Estimates for ideal, clean interfaces

surrogate r2SCAN+rVV10 predicts that a film of cubic Cu<sub>3</sub>Au(111) on tetragonal GeO<sub>2</sub>(101) (remark: this method failed a lab check: work of separation) has a work of interfacial separation of 1.34 J/m². surrogate r2SCAN+rVV10 gives a film of bcc K(110) on cubic ScSe(100) a work of interfacial separation of 0.44 J/m². surrogate r2SCAN+rVV10 gives a film of CsCl-type TmTl(110) on rhombohedral RbNdO<sub>2</sub>(10-14) (remark: this method failed a lab check: work of separation) a work of interfacial separation of 1.05 J/m². surrogate r2SCAN+rVV10 predicts that Pm-3m TbMg(110) on I4/mcm W2B(001) has a work of interfacial separation of 3.49 J/m². surrogate r2SCAN+rVV10 predicts that R-3m LiPb(10-11) on P4/nmm BaHI(001) (remark: this method failed a lab check: work of separation) has a work of interfacial separation of 0.27 J/m². surrogate r2SCAN+rVV10 predicts that a film of hexagonal Ru(0001) on CsCl-type HoHg(111) has a work of interfacial separation of 3.3 J/m². surrogate r2SCAN+rVV10 predicts that a film of antifluorite K<sub>2</sub>S(110) on trigonal Ho<sub>2</sub>O<sub>2</sub>Se(01-11) has a work of interfacial separation of 0.43 J/m². surrogate r2SCAN+rVV10 gives Pnma PtGe(011) on P42/mnm SnO2(101) (remark: this method failed a lab check: work of separation) a work of interfacial separation of 1.33 J/m². surrogate r2SCAN+rVV10 predicts that a film of cubic CoAl(111) on rhombohedral Sr<sub>2</sub>NI(0001) (remark: this method failed a lab check: work of separation) has a work of interfacial separation of 0.51 J/m². surrogate r2SCAN+rVV10 predicts that P63/mmc Os(10-10) on Fm-3m KBr(110) (remark: this method failed a lab check: work of separation) has a work of interfacial separation of 0.61 J/m². surrogate r2SCAN+rVV10 gives a film of cubic DyH<sub>2</sub>(111) on hexagonal InGaO<sub>3</sub>(0001) (remark: this method failed a lab check: work of separation) a work of interfacial separation of 2.14 J/m². surrogate r2SCAN+rVV10 gives Fm-3m Cu(110) on C2/c Cu6Sn5(110) a work of interfacial separation of 2.6 J/m². surrogate r2SCAN+rVV10 predicts that a film of hexagonal GaN(10-10) on antiperovskite K<sub>3</sub>OI(100) has a work of interfacial separation of 1.67 J/m². surrogate r2SCAN+rVV10 gives a film of monoclinic Pd<sub>7</sub>Se<sub>2</sub>(10-1) on cubic Nb<sub>3</sub>Pt(100) a work of interfacial separation of 4.21 J/m². surrogate r2SCAN+rVV10 predicts that a film of orthorhombic CaTi<sub>2</sub>O<sub>4</sub>(010) on orthorhombic P(010) (remark: this method failed a lab check: work of separation) has a work of interfacial separation of 0.75 J/m². surrogate r2SCAN+rVV10 predicts that a film of orthorhombic FeAl<sub>3</sub>Si<sub>2</sub>(100) on tetragonal Ti<sub>5</sub>Te<sub>4</sub>(110) has a work of interfacial separation of 0.93 J/m². surrogate r2SCAN+rVV10 predicts that a film of cubic ScAl<sub>3</sub>(100) on tetragonal Ta<sub>2</sub>B(001) has a work of interfacial separation of 4.2 J/m². surrogate r2SCAN+rVV10 predicts that a film of orthorhombic V<sub>2</sub>B<sub>3</sub>(010) on orthorhombic HfSi(001) has a work of interfacial separation of 3.65 J/m². surrogate r2SCAN+rVV10 gives Fm-3m Ac(110) on P-4m2 AlGaAs2(112) [zincblende (110)] (remark: this method failed a lab check: work of separation) a work of interfacial separation of 1.9 J/m². surrogate r2SCAN+rVV10 gives a film of rhombohedral HgIn(10-14) on rhombohedral RbHoO<sub>2</sub>(10-14) (remark: this method failed a lab check: work of separation) a work of interfacial separation of 0.67 J/m². surrogate r2SCAN+rVV10 gives Pnma Bi2S3(100) on R-3m LaCuO2(01-12) a work of interfacial separation of 0.48 J/m². surrogate r2SCAN+rVV10 predicts that a film of hexagonal NbN(10-10) on defect chalcopyrite ZnAl<sub>2</sub>Te<sub>4</sub>(100) (remark: this method failed a lab check: work of separation) has a work of interfacial separation of 0.3 J/m². surrogate r2SCAN+rVV10 gives a film of orthorhombic CoB(110) on body-centered tetragonal In(110) a work of interfacial separation of 2.54 J/m². surrogate r2SCAN+rVV10 predicts that a film of cubic MgAg(100) on tetragonal TiAl<sub>3</sub>(101) has a work of interfacial separation of 2.53 J/m². surrogate r2SCAN+rVV10 predicts that a film of orthorhombic BaBr<sub>2</sub>(001) on trigonal BaMg<sub>2</sub>Sb<sub>2</sub>(0001) has a work of interfacial separation of 0.7 J/m². surrogate r2SCAN+rVV10 predicts that a film of cubic ScB<sub>12</sub>(100) on orthorhombic OsP<sub>2</sub>(010) (remark: this method failed a lab check: work of separation) has a work of interfacial separation of 2.99 J/m². surrogate r2SCAN+rVV10 predicts that Cu(001)/SiO<sub>2</sub>(0001) (quartz type) (remark: this method failed a lab check: a work of adhesion's change between two substrates) has a work of separation (WoS) of 0.37 J/m². surrogate r2SCAN+rVV10 predicts that P4/mbm Nb3B2(110) on P-3m1 MgBr2(0001) (remark: this method failed a lab check: work of separation) has a work of interfacial separation of 0.51 J/m². surrogate r2SCAN+rVV10 gives a film of cubic TaC(100) on CrB-type TaB(111) a work of interfacial separation of 3.14 J/m². surrogate r2SCAN+rVV10 predicts that a film of cubic BaS(100) on PbFCl-type NdOCl(001) has a work of interfacial separation of 0.27 J/m². surrogate r2SCAN+rVV10 gives Pt<sub>3</sub>Sn(111)/rock salt-type KBr(001) (remark: this method failed a lab check: a work of adhesion's change between two substrates) a work of separation (WoS) of 0.49 J/m². surrogate r2SCAN+rVV10 gives a film of cubic MgSe<sub>2</sub>(100) on cubic NaCl(100) a work of interfacial separation of 0.2 J/m².